Approximate values from a learned model for possibly hypothetical materials:

formula	functional	remark	result
junction between Y₀.₅Bi₀.₅Al₀.₅Lu₀.₅O₃ and LaGa₀.₂₅Sc₀.₇₅O₃, strained to KTa₀.₇₅Sb₀.₂₅O₃ (001)	an ML model of a dielectric-dependent hybrid+SOC	this method failed a lab check	hole barrier from Y₀.₅Bi₀.₅Al₀.₅Lu₀.₅O₃ into LaGa₀.₂₅Sc₀.₇₅O₃ 1.0 eV
junction between AgTa₀.₂₅Nb₀.₇₅O₃ and BiGa₀.₅Y₀.₅O₃, strained to BiScO₃ (001)	an ML model of a dielectric-dependent hybrid+SOC	this method failed a lab check	hole barrier from AgTa₀.₂₅Nb₀.₇₅O₃ into BiGa₀.₅Y₀.₅O₃ -0.1 eV
KTa0.25Nb0.75O3/KNbO3 on K0.5Ag0.5NbO3(001)	an ML model of a dielectric-dependent hybrid+SOC	this method failed a lab check	hole barrier from KTa₀.₂₅Nb₀.₇₅O₃ into KNbO₃ 0.0 eV
junction between PbZr₀.₂₅Ti₀.₇₅O₃ and SrHfO₃, strained to KTa₀.₇₅Nb₀.₂₅O₃ (001)	an ML model of a dielectric-dependent hybrid+SOC	this method failed a lab check	hole barrier from PbZr₀.₂₅Ti₀.₇₅O₃ into SrHfO₃ 1.4 eV